KNaMg2Si4O10F2 [C2/m], (31-1) surface | ML-r2SCAN+D4 | ionization energy: 6.5 eV
trilithium tantalate (116) surface [#139] | ML-DFT (r2SCAN) | ionization energy: 5.8 eV
Ac₂Ge₂O₇ (102) surface [#14] | ML-DFT (r2SCAN) | ionization energy: 5.6 eV
Si₄O₇Te (310) surface [#8] | ML-DFT (r2SCAN) | ionization energy: 6.0 eV
ZnWSiN₄ (51̄4̄3) surface [#146] | ML-DFT (PBEsol) | ionization energy: 5.4 eV
BaSn2Cl3F11 [P-43m], (310) surface | ML-DFT (r2SCAN) | ionization energy: 8.2 eV
SrMg(TeO₃)₂ (001) surface [#14] | ML-DFT (r2SCAN) | ionization energy: 5.6 eV
C₂₆H₂₆O₂N₁₀S₁₄ (011̄) surface [#2] | ML-DFT (PBEsol) | ionization energy: 4.9 eV
lithium aluminum fluoride Li₄AlF₇ [#156], (112̄0) facet | ML-DFT (r2SCAN) | ionization energy: 8.6 eV
potassium copper zirconium sulfide KCuZrS₃ [#63], (010) facet | ML-r2SCAN+rVV10 | ionization energy: 2.1 eV
barium strontium tin oxide Ba₃Sr₆Sn₃O₂ [#164], (202̄1) facet | ML-DFT (r2SCAN) | ionization energy: 2.1 eV
calcium bismuth chloride Ca₂₁Bi₈Cl₁₈ [#225], (111) facet | ML-DFT (r2SCAN) | ionization energy: 4.1 eV
SbO2 [C2/c], (001) surface | ML-r2SCAN+rVV10 | ionization energy: 6.5 eV
Pb₂AcCl₂F₅ (010) surface [#12] | ML-DFT (r2SCAN) | ionization energy: 7.5 eV
CuAl₃Sb₂Te₂ (101) surface [#115] | ML-DFT (r2SCAN) | ionization energy: 5.0 eV
strontium hafnium zirconium oxide Sr₂₄Hf₅ZrO₃₆ [#147], (112̄0) facet | ML-DFT (r2SCAN) | ionization energy: 4.0 eV
Li₃SbTe₄ (001) surface [#121] | ML-DFT (r2SCAN) | ionization energy: 5.5 eV
AuGa3As2Te2 [P-4m2], (001) surface | ML-DFT (r2SCAN) | ionization energy: 5.2 eV
VSCl (001) surface [#59] | ML-r2SCAN+D4 | ionization energy: 6.3 eV
molybdic anhydride (001) surface [#14] | ML-r2SCAN+rVV10 | ionization energy: 8.1 eV
gallium titanium oxide Ga₄TiO₈ [#12], (201̄) facet | ML-DFT (r2SCAN) | ionization energy: 8.2 eV
cesium vanadium selenide Cs₄VSe₄ [#142], (110) facet | ML-r2SCAN+rVV10 | ionization energy: 2.4 eV
calcium palladium oxide Ca₂PdO₄ [#55], (110) facet | ML-DFT (r2SCAN) | ionization energy: 3.0 eV
zinc aluminum sulfide (011) surface [#74] | ML-DFT (r2SCAN) | ionization energy: 6.1 eV
LiAlSe2 [P-4m2], (001) surface | ML-r2SCAN+rVV10 | ionization energy: 4.3 eV
NaLiPuP₂WO₁₂ (110) surface [#102] | ML-DFT (r2SCAN) | ionization energy: 7.1 eV
iron niobium oxide Fe₃Nb₂O₈ [#148], (011̄5) facet | ML-r2SCAN+rVV10 | ionization energy: 4.5 eV
NaAlO2 [R-3m], (10-14) surface | ML-r2SCAN+rVV10 | ionization energy: 5.3 eV
germanium(II) sulfide (100) surface [#62] | ML-DFT (r2SCAN) | ionization energy: 5.1 eV
magnesium aluminium oxide (310) surface [#227] | ML-DFT (r2SCAN) | ionization energy: 6.1 eV
LaVO4 [I41/amd], (100) surface | ML-DFT (r2SCAN) | ionization energy: 7.3 eV
magnesium iron vanadium oxide Mg₁₄FeVO₁₆ [#47], (001) facet | ML-r2SCAN+U | ionization energy: 2.6 eV